Surrogate-model predictions for possibly hypothetical materials (not first-principles results).

[ML-r2SCAN+rVV10 with HSE06 band edges] InGa2Te3 (C2/m), substitutional Sb on the Te site (remark: further charges may be stable): (0/-1) CTL above the VBM = 0.13 eV
[ML-DFT-HSE06] CaLa2PtO5 (Cm), Pt antisite on the La site (remark: further charges may be stable): (0/-1) CTL above the VBM = 0.83 eV
[ML-DFT-HSE06] Be5Te3Se2 (I-4m2), substitutional Sb on the Te site (remark: further charges may be stable): (0/-1) CTL above the VBM = 0.76 eV
[ML-DFT-HSE06] Ge3MoO8 (P21/m), In on Ge's site (remark: further charges may be stable): (0/-1) CTL above the VBM = 0.74 eV
[ML-r2SCAN with HSE06 band edges] MgB4ON4 (P3m1), substitutional Ga on the N site (remark: further charges may be stable): (0/-1) CTL above the VBM = 3.46 eV
[ML-DFT-HSE06] ZnP2O6 (C2/c), Li on Zn's site (remark: further charges may be stable): (0/-1) CTL above the VBM = 0.76 eV
[ML-r2SCAN+rVV10 with HSE06 band edges] Mg2CdZnSe4 (I-42m), substitutional Li on the Cd site (remark: further charges may be stable): (0/-1) CTL above the VBM = 0.63 eV
[ML-r2SCAN with HSE06 band edges] cadmium metastannate (CdSnO3) (R-3), substitutional Ir on the Sn site (remark: further charges may be stable): (0/-1) CTL above the VBM = 2.85 eV
[ML-r2SCAN with HSE06 band edges] Zn3Sb2As4 (P21), vacant Sb site (remark: further charges may be stable): (0/-1) CTL above the VBM = 0.27 eV
[ML-DD-RSH-CAM] weberite-type calcium pyroantimonate, substitutional Li on the Ca site (remark: further charges may be stable): (0/-1) CTL above the VBM = 2.25 eV
[ML-r2SCAN+rVV10 with HSE06 band edges] Sr2AlGeP (P21/m), substitutional Mg on the Al site (remark: further charges may be stable): (0/-1) CTL above the VBM = 0.00 eV
[ML-DFT-HSE06] yttrium metaborate (YB3O6) (Ibam), substitutional vanadium on the Y site (remark: further charges may be stable): (0/-1) CTL above the VBM = 3.18 eV